Machine-learning estimates, not calculations

## P-3m1 Ba3MgNb2O9(11-20) on Ama2 Sr2SnS4(100)
ML-predicted r2SCAN+rVV10 results
ideal work of separation: 0.91 J/m^2

## RuO2(110) grown on Nb3Ge(100)
ML-predicted r2SCAN+rVV10 results
ideal work of separation: 4.55 J/m^2

## TaSb2(001) grown on Cu6Sn5(100)
ML-predicted r2SCAN+rVV10 results
ideal work of separation: 2.43 J/m^2

## Sr2Nb5O9(001) grown on AgLaOS(102)
ML-predicted r2SCAN+rVV10 results
remark: this method failed a lab check: work of separation
ideal work of separation: 1.32 J/m^2

## TiN(001) bonded to VSi-terminated V3Si(001)
ML-predicted r2SCAN+rVV10 results
remark: this method has passed no lab check, and failed one on pairs that react
ideal work of separation: 2.56 J/m^2

## NiB(111) grown on Rh(100)
ML-predicted r2SCAN+rVV10 results
ideal work of separation: 4.95 J/m^2

## Cmcm SrSn(001) on Pnma Ir2Si(001)
ML-predicted r2SCAN+rVV10 results
ideal work of separation: 2.09 J/m^2

## ScPt(111) grown on Ir(111)
ML-predicted r2SCAN+rVV10 results
ideal work of separation: 3.91 J/m^2

## Ni3S2(10-11) grown on PdS(001)
ML-predicted r2SCAN+rVV10 results
remark: this method failed a lab check: work of separation
ideal work of separation: 1.13 J/m^2

## R-3m RbTmO2(10-11) on F-43m CuBr(110)
ML-predicted r2SCAN+rVV10 results
ideal work of separation: 0.71 J/m^2

## ScN(100) grown on MgO(100)
ML-predicted r2SCAN+rVV10 results
ideal work of separation: 0.63 J/m^2

## InBO3(10-14) grown on ZnTiO3(10-14)
ML-predicted r2SCAN+rVV10 results
ideal work of separation: 1.48 J/m^2